Calculated results with some random noise added

approximate HSE06 hybrid DFT predicts that C_Si–Mg_Si in α-quartz silicon(IV) oxide (space group P3221, trigonal) (remark: C_Si–Mg_Si can rearrange into a lower defect) has a binding energy (positive if they attract) (C_Si(0) + Mg_Si(-2) → C_Si–Mg_Si(-2)) of 1.15 eV.
approximate r2SCAN meta-GGA predicts that diffusion of interstitial Ga in rhombohedral lanthanum aluminium oxide (singly positive) has a migration barrier (in all three dimensions) of 0.71 eV.
approximate HSE06 hybrid DFT gives vacancy-assisted diffusion of substitutional Bi on Si sites in elemental silicon (Si) (singly positive) (remark: r2SCAN's barrier changed by -0.30 eV from the smaller supercell to the larger, so it may not be converged in the cell's size; In r2SCAN, at the lowest form, the triplet lies only +0.11 eV from the closed shell before it relaxes, and it has a path only in the smaller cell) a migration barrier (in all three dimensions) of 1.87 eV.
approximate HSE06 hybrid DFT predicts that S on O's site next to interstitial Cu in monoclinic HfO2 (space group P21/c) (remark: a level of S_O–Cu_i may be missing) has a binding energy (positive if they attract) (S_O(0) + Cu_i(-1) → S_O–Cu_i(-1)) of 0.97 eV.
approximate HSE06 hybrid DFT predicts that As_B–V_B in cubic boron monoarsenide (space group F-43m, cubic) has a binding energy (positive if they attract) (As_B(+1) + v_B(-2) → As_B–v_B(-1)) of 2.24 eV.
approximate HSE06 hybrid DFT predicts that P migration by the interstitial mechanism in Si2N2O (space group Cmc21) (orthorhombic, charge -1) has a migration barrier (along [0 0 1]) of 1.28 eV.
approximate HSE06 hybrid DFT predicts that Al_Zr–H_i in monoclinic zirconium(IV) oxide has a transition level above valence band (0/-2) of 4.79 eV.
approximate HSE06 hybrid DFT gives S_O–Ga_i in β-gallium sesquioxide (space group C2/m, monoclinic) (remark: S_O–Ga_i(+3) may not be converged) a binding energy (positive if they attract) (Fermi level at mid-gap) of 0.43 eV.
approximate HSE06 hybrid DFT gives Hf on Al's site next to Hf on Al's site in α-Al2O3 (space group R-3c) a binding energy (positive if they attract) (between neutral defects) of 1.46 eV.
approximate HSE06 hybrid DFT predicts that La_Hf–Ti_Hf in ordered Hf0.5Zr0.5O2 (space group Pc, monoclinic) (alloy in an ordered configuration) has a transition level above valence band (0/-1) of 0.92 eV.
approximate HSE06 hybrid DFT gives C_N–V_N in boron nitride (BN) (space group F-43m, cubic) (remark: C_N–v_N can rearrange into a lower defect; v_N can rearrange into a lower defect) a binding energy (positive if they attract) (C_N(-1) + v_N(+1) → C_N–v_N(0)) of 0.78 eV.
approximate HSE06 hybrid DFT gives As_Ge–Si_Ge in germanium (Ge) a binding energy (positive if they attract) (As_Ge(+1) + Si_Ge(0) → As_Ge–Si_Ge(+1)) of -0.14 eV.
approximate r2SCAN meta-GGA predicts that Mo migration by the interstitial mechanism in GeO2 (space group P42/mnm) (rutile, charge +5, unpaired electrons: 1) (remark: r2SCAN's barrier changed by +0.49 eV from the smaller supercell to the larger, so it may not be converged in the cell's size) has a migration barrier (along [0 1 0]) of 3.01 eV.
approximate HSE06 hybrid DFT gives C_Si–O_N in β-trisilicon tetranitride (remark: some electrons of C_Si–O_N(-3) may be the host's own; C_Si–O_N(-7) can rearrange into a lower defect; the host may rearrange around C_Si–O_N(-7); C_Si–O_N(-7) may not be converged; some electrons of C_Si–O_N(-7) may be the host's own) a transition level above valence band (-3/-7) of 5.26 eV.
approximate r2SCAN meta-GGA gives diffusion of interstitial Zr in rhombohedral lithium metatantalate (net charge +4) (remark: The r2SCAN search in the smaller supercell gave a path whose top lies 0.2 eV above this path's highest saddle in that same cell; In r2SCAN the search met a form with two or more host atoms on other elements' sites, 1.7 eV under the path's top) a migration barrier (in all three dimensions) of 4.44 eV.
approximate HSE06 hybrid DFT gives B_Mg–Na_Mg in magnesium monoxide (MgO) a binding energy (positive if they attract) (B_Mg(+1) + Na_Mg(0) → B_Mg–Na_Mg(+1)) of 1.06 eV.